Estimated by a model fitted to DFT

When one Hf atom in place of a host Ga atom directly beside Si substituting for O in monoclinic Ga2O3 is calculated with ML-predicted HSE06 (remark: shallow levels aren't counted), the ε(+3/+1) referenced to the valence band edge is 2.09 eV.
We ran ML-HSE06 on the nearest-neighbour configuration of substitutional O on the C site and one Sr atom in place of a host C atom in 4H-SiC (remark: shallow levels aren't counted) and found that its transition level above valence band (+4/+3) is 0.03 eV.
When the nearest-neighbour pair of Hf substituting for Ge and Mg occupying one Ge site in rutile GeO2 is calculated with ML-predicted HSE06 (remark: shallow levels aren't counted), the E(+1/0) − E_VBM is 0.13 eV.
When Ni on Si's site next to Zr on Hf's site in HfSiO4 (I41/amd) is calculated with ML-predicted HSE06 (remark: shallow levels aren't counted), the -2/-3 ionization level above the VBM is 6.65 eV.